Estimates, from a fitted model

# ML-estimated refractive index; ML-estimated volume per atom [Å³ per atom]
AgCdCl4Tl = 1.91 26.5
O5SiSn3 = 2.20 16.63
Ba3GdSBr7 = 1.90 32.9
Be2CO4 = 1.57 9.42
CaI3Rb = 1.82 42.6
CaO6TiW = 2.18 12.38
AgSn0.1C0.9SN = 2.07 19.16
Pb0.552Cd0.273Sr0.14Ba0.035F2 = 1.69 15.79
H12P2Sr3 = 2.01 12.76
CaH12O9S = 1.48 9.29
Ca3Cr2O12Sn3 = 1.99 12.03
Sr2.76Ca0.24ScRhO6 = 2.11 13.56
HKO4W = 1.68 14.90
K2SrCu3P3O12F = 1.68 13.04
AlK6Sb3 = 2.87 37.3
CeGeO4 (cerium(IV) germanate) (space group I41/amd) = 2.18 13.00
Ba3Ga2O6 = 1.88 16.95
FINa6O8S2 = 1.50 15.32
Br2Cl4CuH4K2 = 1.62 21.4
H4NNiO4P = 1.64 8.67
Ag4Na2S3 = 2.57 20.2
FeISbSe2 = 3.46 27.1
K0.87Na0.13FeS2O8 = 1.69 13.55
Na2PtBr6 (sodium hexabromoplatinate(IV)) = 2.05 28.7